Surrogate-model predictions (not calculations).

With ML-HSE06 with spin-orbit coupling where it matters, averaged at 300 K, over all directions, we obtain for Ag2AlInSe6Sr2 [#1] a ⟨mh*⟩ (HSE06) of 0.6 m_e.
Calculations on H30C35S2N8O2 [#12] with ML-r²SCAN+rVV10 yield a valence-band hole effective mass of 10 m_e.